# Estimates from a network trained on simulations for possibly hypothetical materials (not calculations)

With ML-DFT (r2SCAN), we obtain for amorphous Ge0.7N0.3 (remark: a learned potential made the glass) a volumetric mass density of 4.91 g/cc.
Calculations on MnAuGe (space group F-43m) with ML-DFT (PBEsol) yield an electrical resistivity at 300 K of 18.7 μΩ cm.
Calculations on amorphous Si0.96P0.04O0.81N0.81 with ML-r2SCAN+rVV10 (remark: a learned potential made the glass) yield a formation energy of -1.88 eV/atom.
Calculations on amorphous Si0.9N0.1 (mass density 2.344 g cm⁻³) with ML-DFT (r2SCAN) (remark: a learned potential made the glass) yield a static dielectric constant of 16.7.
With ML-DFT (r2SCAN), we obtain for ZnBeSe2 (space group Cm) a low-frequency dielectric constant of 8.6.
With ML-DFT (r2SCAN), we obtain for LiCuGa7O14H5 (space group R3m, no. 160) a shear modulus μ of 63 GPa.
With ML-r2SCAN+rVV10, we obtain for amorphous B64Ni36 oxynitride with 8% N (remark: a learned potential made the glass) a volumetric mass density of 2.99 g/cc.
Calculations on SrCd3TeSe5 (space group P3, no. 143) with ML-DFT (r2SCAN) yield a direction-averaged phonon thermal conductivity of the isotopically pure crystal at room temperature from the Boltzmann transport equation with r2SCAN of 0.64 W/m-K.